Estimated by a model fitted to DFT

polar orthorhombic HfO2 [No. 29], Zr on the Hf site next to Se on the O site (Zr_{Hf}–Se_{O}) by surrogate HSE (remark: shallow levels aren't counted) -> transition level above valence band (+6/+4) 0.62 eV